Estimated by a model fitted to DFT

When the γ′-Cu3Al(001)/fcc Rh(100) interface is calculated with surrogate r2SCAN+rVV10, the ideal work of separation (W_sep) is 4.26 J m⁻².
We ran surrogate r2SCAN+rVV10 on Cu3Au(111) on TiO2(101) (anatase structure) (remark: this method failed a lab check: a work of adhesion's change between two substrates) and found that its separation work is 0.72 J m⁻².
When Fm-3m Rb2PtCl6(110) on Pmmn CrSBr(001) is calculated with surrogate r2SCAN+rVV10, the ideal work of separation (W_sep) is 0.2 J m⁻².
When the tetragonal Hf3Si2(111)/tetragonal Zr5Te4(110) interface is calculated with surrogate r2SCAN+rVV10, the ideal work of separation (W_sep) is 2.04 J m⁻².